Estimates, from a fitted model

# ML-estimated incompressibility [gigapascals]; ML-estimated volume per atom [Å³]; ML-estimated heat of formation [eV/at.]; ML-estimated Debye temperature [K]; ML-estimated thermal conductivity [W m⁻¹ K⁻¹]
Sr6Cd11Ge2Se21, 41.4, 27.0, -1.1, 200, 0.58
YbPd₂Bi₂, 80, 22.8, -0.66, 140, 14
Cu₃TlMo₃, 166, 14.95, 0.12, 300, 14
SbBr0.03Cl2.97, 11.7, 29.4, -1.0, 150, 0.64
Cs₂Co₇Ge₃P₄O₂₄, 72, 13.49, -2.0, 410, 2.3
Cl₂Te [P6₃/mmc, hexagonal], 14.6, 29.8, -0.50, 150, 1.3
Ca4Co3O7, 116, 12.36, -2.4, 440, 3.5
CeCo₁₀O₂ [I4/mmm, tetragonal], 162, 11.93, -0.52, 360, 14
SiS, 28.2, 21.6, -0.59, 330, 10
CaBr0.2Cl1.8, 26.6, 28.0, -2.7, 250, 1.8
SrSb₂, 32.9, 31.4, -0.70, 200, 1.3
Gd6Sc2CdSn3S19, 77, 21.5, -1.7, 290, 0.9
Sn4O, 54, 24.1, -0.48, 180, 16
MnN₂W, 231, 10.15, -0.55, 440, 24
Tl₁.₈₈Cd₀.₁₂Mn₂O₇, 203, 11.17, -1.5, 380, 3.2
Ta₂Se₅, 42.9, 22.8, -0.78, 190, 2.2